Surrogate-model predictions

## rhombohedral perovskite LaAlO3, iron-on-lanthanum substitution neighboring a gallium-on-oxygen substitution
ML-estimated HSE06 results
remark: shallow levels aren't counted
(0/−) level's depth below the conduction band minimum: 2.07 eV

## wurtzite BeO (space group P63mc), germanium-on-beryllium substitution neighboring an indium-on-beryllium substitution
ML-estimated HSE06 results
remark: shallow levels aren't counted
(+/−) level's depth below the conduction band minimum: 2.63 eV

## low quartz (SiO2), phosphorus-on-oxygen substitution neighboring an interstitial fluorine atom
estimated HSE06 results
remark: shallow levels aren't counted
(2+/+) level's depth below the conduction band minimum: 6.63 eV

## zircon (ZrSiO4), missing oxygen atom neighboring an interstitial nickel atom
ML-predicted HSE06 results
remark: shallow levels aren't counted
(4+/3+) level's depth below the conduction band minimum: 4.77 eV

## MgO, calcium-on-magnesium substitution neighboring an interstitial fluorine atom
ML-estimated HSE06 results
remark: shallow levels aren't counted
(+/0) level's depth below the conduction band minimum: 5.79 eV

## theta-Al2O3, carbon-on-oxygen substitution neighboring an interstitial iron atom
ML-estimated HSE06 results
remark: shallow levels aren't counted
(6+/4+) level's depth below the conduction band minimum: 6.14 eV